Co2BeB2 (No. 65), B and Co on each other's sites, charge: 0 by ML-r2SCAN -> E_f (close antisite pair) 3.09 eV